Values estimated by a neural network (not first-principles results)

1. Ba2As2O5 [P21/c, monoclinic]: ML-DFT (r2SCAN) electron polaron binding energy 175 meV
2. Zn5Ga2O8 [I-4m2, tetragonal]: ML-r2SCAN+rVV10 and r2SCAN electron polaron binding energy 66 meV
3. NiBe2Al2N4 [Cm, monoclinic]: ML-DFT (r2SCAN) electron polaron binding energy 119 meV
4. NaNdSe2 [R-3m]: ML-r2SCAN+rVV10 and r2SCAN electron polaron binding energy 48 meV